Within ML-GW (G₀W₀@r2SCAN), Sc3LuO6 [R3] is found to have a predicted band-gap energy of 6.69 eV.